{"formula": "LaRh3Bi2", "sg": "F-43m", "xc": "ML-r²SCAN", "predicted E_gap [eV]": 0.0}
{"formula": "tetragonal Mo2Rh9Zn", "sg": "P4/mmm", "case": "neutral vacancy on the Mo sublattice, Mo-rich", "xc": "ML-r²SCAN", "defect formation energy [eV]": 2.5}
{"formula": "a-Al2O3/Ag3Cr interface", "xc": "ML-r²SCAN", "remark": "a learned potential made the glass", "unrelaxed Wad [J m⁻²]": 0.8}
{"formula": "orthorhombic GaN2Zr2", "sg": "Immm", "xc": "ML-r²SCAN", "bulk modulus K [GPa]": 165}
{"formula": "orthorhombic CrIn4O12Sc3", "sg": "Pmma", "xc": "ML-r2SCAN+U+rVV10", "E_form [eV atom⁻¹]": -2.7}
{"formula": "triclinic Ca4N4Si", "sg": "P-1", "xc": "ML-r²SCAN", "conduction-band effective mass [m_e]": 0.5}
{"formula": "Mo (110) coating on rhenium diboride-structured ReB2 (11−20)", "xc": "ML-r2SCAN+rVV10", "remark": "this method failed a lab check", "W_sep [J m⁻²]": 5.7}
{"formula": "c-BN (001) covered by PtPb4", "xc": "ML-r2SCAN with HSE06 band edges", "remark": "this method failed a lab check", "Ec − EF at the interface [eV]": 3.1}
{"formula": "trigonal CsN21O6Ti24", "sg": "P-31m", "xc": "ML-r²SCAN", "E_form [eV atom⁻¹]": -2.1}
{"formula": "tetragonal Ir2MnNi4Y", "sg": "P4/mmm", "xc": "ML-r²SCAN", "shear modulus of elasticity [GPa]": 70}
{"formula": "orthorhombic NbSiY", "sg": "Pnma", "case": "(201) slab", "xc": "ML-r²SCAN", "specific surface energy [J m⁻²]": 1.7}
{"formula": "a-(HfO2)0.61(TiO2)0.22(MgO)0.13(SiO2)0.04", "xc": "ML-r²SCAN", "remark": "a learned potential made the glass", "static k value": 19}
{"formula": "rhombohedral O12Sn2TlV3", "sg": "R-3c", "xc": "ML-r²SCAN", "hole effective mass mp* [m_e]": 5}
{"formula": "amorphous Si52Cu29Al19 oxide", "xc": "ML-r2SCAN with HSE06's shift", "remark": "a learned potential made the glass; this method failed a lab check", "predicted Tauc gap energy ET [eV]": 4.5}
{"formula": "LiAlP2S6 (2L)", "xc": "ML-r2SCAN+rVV10", "remark": "this method failed a lab check", "work of separation W_sep [J m⁻²]": 0.23}
{"formula": "triclinic C15H17F2NO", "sg": "P-1", "xc": "ML-r2SCAN+rVV10", "shear modulus of elasticity [GPa]": 5}
{"formula": "trigonal Cu3LaS3", "sg": "P-31m", "xc": "ML-r²SCAN", "bulk modulus K [GPa]": 80}
{"formula": "orthorhombic lanthanum bromide", "sg": "Cmcm", "case": "(021) slab, from the bulk band edges", "xc": "ML-r2SCAN+rVV10", "IP [eV]": 7.3}
{"formula": "cubic calcium", "sg": "Fm-3m", "case": "Ag as a dilute alloying solute", "xc": "ML-r²SCAN", "heat of solution ΔH_sol from the pure element [eV]": 0.1}
{"formula": "tetragonal AgHg2Zr5", "sg": "I4/mcm", "xc": "ML-r²SCAN", "intrinsic resistivity at 300 K [μΩ-cm]": 117}
{"formula": "cubic MoTi", "sg": "Pm-3m", "xc": "ML-PBEsol with spin–orbit coupling", "intrinsic resistivity at 300 K [μΩ-cm]": 22}
{"formula": "triclinic F4Nb4O12PbSn3", "sg": "P-1", "xc": "ML-r2SCAN and r2SCAN+rVV10", "ε(0)": 37}
{"formula": "tetragonal STe4Y4", "sg": "I4/m", "xc": "ML-r2SCAN+rVV10, from the Fermi surface", "mean plasma energy ħω_p [eV]": 2.9}
{"formula": "monoclinic Ba3Br2O2", "sg": "C2/m", "xc": "ML-PBEsol", "shear modulus of elasticity [GPa]": 11}